amorphous In24Sb5S71; ML-r²SCAN with HSE06's shift (remark: a learned potential made the glass; this method failed a lab check); predicted Tauc optical gap: 1.8 eV
amorphous Sn54In27P19 oxide; ML-r²SCAN with HSE06's shift (remark: a learned potential made the glass; this method failed a lab check); predicted Tauc optical gap: 2.8 eV
non-crystalline 67.8GeO2·23SiO2·9.3Al2O3; ML-r²SCAN with HSE06's shift (remark: a learned potential made the glass; this method failed a lab check); predicted Tauc optical gap: 5.0 eV
non-crystalline 27.1Al2O3·49.6SiO2·23.3P2O5; ML-r²SCAN with HSE06's shift (remark: a learned potential made the glass; this method failed a lab check); predicted Tauc optical gap: 7.1 eV
non-crystalline Ga25Ge20As23Se32; ML-r²SCAN with HSE06's shift (remark: a learned potential made the glass; this method failed a lab check); predicted Tauc optical gap: 1.0 eV
non-crystalline W0.88La0.12O0.468N1.568; ML-r²SCAN with HSE06's shift (remark: a learned potential made the glass; this method failed a lab check); predicted Tauc optical gap: 2.8 eV
non-crystalline 77.3SiO2·13.6Bi2O3·9.1TiO2; ML-r²SCAN with HSE06's shift (remark: a learned potential made the glass; this method failed a lab check); predicted Tauc optical gap: 4.5 eV
non-crystalline 68.4SiO2·17.1In2O3·14.5Al2O3; ML-r²SCAN with HSE06's shift (remark: a learned potential made the glass; this method failed a lab check); predicted Tauc optical gap: 4.3 eV
non-crystalline 53.2Y2O3·38.7SiO2·8.1Nb2O5; ML-r²SCAN with HSE06's shift (remark: a learned potential made the glass; this method failed a lab check); predicted Tauc optical gap: 4.8 eV
amorphous Si83In17 oxide; ML-r²SCAN with HSE06's shift (remark: a learned potential made the glass; this method failed a lab check); predicted Tauc optical gap: 4.9 eV
non-crystalline 75.8ZnO·18Al2O3·6.2La2O3; ML-r²SCAN with HSE06's shift (remark: a learned potential made the glass; this method failed a lab check); predicted Tauc optical gap: 3.4 eV
amorphous As69Hf26Sn5 oxide; ML-r²SCAN with HSE06's shift (remark: a learned potential made the glass; this method failed a lab check); predicted Tauc optical gap: 4.7 eV
non-crystalline 27.4Al2O3·43.3TiO2·29.3HfO2; ML-r²SCAN with HSE06's shift (remark: a learned potential made the glass; this method failed a lab check); predicted Tauc optical gap: 4.3 eV
amorphous Ti71As21B8 oxide; ML-r²SCAN with HSE06's shift (remark: a learned potential made the glass; this method failed a lab check); predicted Tauc optical gap: 4.1 eV
amorphous Al57Zr8In17Te18; ML-r²SCAN with HSE06's shift (remark: a learned potential made the glass; this method failed a lab check); predicted Tauc optical gap: 1.5 eV
non-crystalline 86.8ZrO2·5.8La2O3·7.4TiO2; ML-r²SCAN with HSE06's shift (remark: a learned potential made the glass; this method failed a lab check); predicted Tauc optical gap: 4.7 eV